Neural-network predictions for real and hypothetical materials.

ML-hybrid DFT (HSE06) run on MgBeTi2V2O8 (Cmc2_1), hydrogen interstitial (remark: further charges may be stable) finished: charge-state transition level (+/0) referenced to the VBM = 1.40 eV
ML-DFT (r2SCAN) run on zirconium oxide (ZrO2) (P2_1/c), substitutional iron impurity at the zirconium site (remark: further charges may be stable) finished: charge-state transition level (+/0) referenced to the VBM = 0.92 eV
ML-r2SCAN+rVV10 with HSE06 band edges run on ordered Mg0.8Cd0.2S (I-4), native cadmium interstitial (remark: further charges may be stable) finished: charge-state transition level (+/0) referenced to the VBM = 2.93 eV
ML-hybrid DFT (HSE06) run on La3Ga2CrO9 (P2_12_12_1), substitutional phosphorus impurity at the chromium site (remark: further charges may be stable) finished: charge-state transition level (+/0) referenced to the VBM = 3.74 eV
ML-hybrid DFT (HSE06) run on zinc(II) selenide (ZnSe) (P6_3mc), substitutional iridium impurity at the zinc site (remark: further charges may be stable) finished: charge-state transition level (+/0) referenced to the VBM = 0.72 eV
ML-hybrid DFT (HSE06) run on yttrium aluminum garnet (Y3Al5O12) (Ia-3d), substitutional magnesium impurity at the yttrium site (remark: further charges may be stable) finished: charge-state transition level (+/0) referenced to the VBM = 0.50 eV
ML-hybrid DFT (HSE06) run on BaPdSeO6 (P312), Pd vacancy (remark: further charges may be stable) finished: charge-state transition level (+/0) referenced to the VBM = 1.12 eV
ML-r2SCAN with HSE06 band edges run on LiAgAl2S4 (I-4), antisite aluminum on the silver sublattice (remark: further charges may be stable) finished: charge-state transition level (+/0) referenced to the VBM = 2.58 eV
ML-DD-RSH-CAM run on majindeite (Mg2Mo3O8), hydrogen interstitial (remark: further charges may be stable) finished: charge-state transition level (+/0) referenced to the VBM = 1.96 eV
ML-hybrid DFT (HSE06) run on ZnSn2O5 (Cmcm), substitutional nickel impurity at the zinc site (remark: further charges may be stable) finished: charge-state transition level (+/0) referenced to the VBM = 1.00 eV
ML-DD-RSH-CAM run on BiGa3(BO3)4 (R32), substitutional hafnium impurity at the gallium site (remark: further charges may be stable) finished: charge-state transition level (+/0) referenced to the VBM = 5.53 eV
ML-hybrid DFT (HSE06) run on ordered GeTe0.25Se0.75 (R3m), substitutional fluorine impurity at the tellurium site (remark: further charges may be stable) finished: charge-state transition level (+/0) referenced to the VBM = 0.35 eV